Estimated by a model fitted to DFT

Pm-3m PdCu3(100) on P41212 TeO2(100)
functional: ML-estimated r²SCAN+rVV10
remark: this method failed a lab check: work of separation
work of separation: 1 J/m²

Sc5Ge3(0001) (P6_3/mcm) deposited on ZrTe(11-20) (P-6m2)
functional: ML-estimated r²SCAN+rVV10
work of separation: 2.13 J/m²

BaAl2O4(0001) (P6_322) deposited on GdAlO3(110) (Pnma)
functional: ML-estimated r²SCAN+rVV10
work of separation: 2.37 J/m²

Cu2ZnSnSe4(001) (I-4) deposited on La2O2Se(01-11) (P-3m1)
functional: ML-estimated r²SCAN+rVV10
work of separation: 0.9 J/m²

LaZn5(0001) (P6/mmm) deposited on ScBO3(10-11) (R-3c)
functional: ML-estimated r²SCAN+rVV10
remark: this method failed a lab check: work of separation
work of separation: 0.89 J/m²

Nb2O5(100) (C2/c) deposited on SrMg2Bi2(0001) (P-3m1)
functional: ML-estimated r²SCAN+rVV10
work of separation: 0.86 J/m²

PbClF(001) (P4/nmm) deposited on CdBr2(0001) (P6_3mc) [4H polytype]
functional: ML-estimated r²SCAN+rVV10
work of separation: 0.19 J/m²

P-3m1 TiSe2(0001) on Fd-3m YNi2(111)
functional: ML-estimated r²SCAN+rVV10
work of separation: 2.36 J/m²

LaPd3(100) (Pm-3m) deposited on CuCrO2(1-102) (R-3m)
functional: ML-estimated r²SCAN+rVV10
remark: this method failed a lab check: work of separation
work of separation: 1.83 J/m²

Zr2Si(001) (I4/mcm) deposited on SrMg2Bi2(10-11) (P-3m1)
functional: ML-estimated r²SCAN+rVV10
remark: this method failed a lab check: work of separation
work of separation: 1.54 J/m²

I-42d CaGeN2(001) on P63/mmc MoS2(0001)
functional: ML-estimated r²SCAN+rVV10
work of separation: 0.61 J/m²

Y2C(0001) (R-3m) deposited on PdGe(111) (Pnma)
functional: ML-estimated r²SCAN+rVV10
work of separation: 2.93 J/m²